Ti2RhIrAs2 (#6), Sn_As, at the defect's most favorable μ limit
functional: ML-r2SCAN with HSE06 band edges
remark: further charges may be stable
ΔHf (EF = E_VBM + Eg/2): -0.2 eV

double perovskite lanthanum magnesium titanate, Mn_Mg, at the defect's most favorable μ limit
functional: ML-r2SCAN with HSE06 band edges
remark: further charges may be stable
ΔHf (EF = E_VBM + Eg/2): -1.1 eV

copper zinc germanium sulfide (Cu2ZnGeS4) (#121), Vac_Zn, at the defect's most favorable μ limit
functional: ML-r2SCAN with HSE06 band edges
remark: further charges may be stable
ΔHf (EF = E_VBM + Eg/2): 0.8 eV

Ge3N4 (Pmn21), Ga on Ge's site
functional: an ML model of the study of a defect (r2SCAN, against HSE06's band edges, with one trapped carrier's self-interaction removed)
remark: further charges may be stable
E_form (mid-gap Fermi level, growth conditions favoring the defect): 0.9 eV

Cu2CdSiTe2S2 (#42), Mg_Cu, at the defect's most favorable μ limit
functional: ML-r2SCAN with HSE06 band edges
remark: further charges may be stable
ΔHf (EF = E_VBM + Eg/2): 1.0 eV

Ba2BiSbO6 (#12), Vac_O, at the defect's most favorable μ limit
functional: ML-r2SCAN with HSE06 band edges
remark: further charges may be stable
ΔHf (EF = E_VBM + Eg/2): 1.3 eV

boron oxide (B2O3) (#36), H_i, at the defect's most favorable μ limit
functional: ML-r2SCAN with HSE06 band edges
remark: further charges may be stable
ΔHf (EF = E_VBM + Eg/2): 2.7 eV

WMoO6 (Amm2), Nb on W's site
functional: an ML model of the study of a defect (r2SCAN, against HSE06's band edges)
remark: further charges may be stable
E_form (mid-gap Fermi level, growth conditions favoring the defect): 1.5 eV

NaSmTe2 (R-3m), Te vacancy, in the growth that favours it most
functional: ML-r2SCAN+rVV10 with HSE06 band edges
remark: further charges may be stable
ΔHf (EF = E_VBM + Eg/2): 0.6 eV

SrNdSbTe (#160), Vac_Sb, at the defect's most favorable μ limit
functional: ML-r2SCAN+rVV10 with HSE06 band edges
remark: further charges may be stable
ΔHf (EF = E_VBM + Eg/2): 0.3 eV

MgB2GeAs4 (I-42m), Li on Mg's site, in the growth that favours it most
functional: ML-r2SCAN+rVV10 with HSE06 band edges
remark: further charges may be stable
ΔHf (EF = E_VBM + Eg/2): 0.4 eV

BaCaS2 (#59), F_S, at the defect's most favorable μ limit
functional: ML-r2SCAN+rVV10 with HSE06 band edges
remark: further charges may be stable
ΔHf (EF = E_VBM + Eg/2): -0.6 eV

MgZnSe2 (#160), H_i, at the defect's most favorable μ limit
functional: ML-r2SCAN+rVV10 with HSE06 band edges
remark: further charges may be stable
ΔHf (EF = E_VBM + Eg/2): 1.9 eV

In4Sn3O12 (#2), Mg_i
functional: an ML model of the study of a defect (r2SCAN, against HSE06's band edges)
remark: further charges may be stable
E_form (mid-gap Fermi level, growth conditions favoring the defect): -1.3 eV

SrZn2Si2O7 (Cmcm), Pd on Sr's site, in the growth that favours it most
functional: ML-r2SCAN with HSE06 band edges
remark: further charges may be stable
ΔHf (EF = E_VBM + Eg/2): 1.9 eV

sodium orthoniobate (Na3NbO4) (#217), O_i, at the defect's most favorable μ limit
functional: ML-r2SCAN with HSE06 band edges
remark: further charges may be stable
ΔHf (EF = E_VBM + Eg/2): 2.2 eV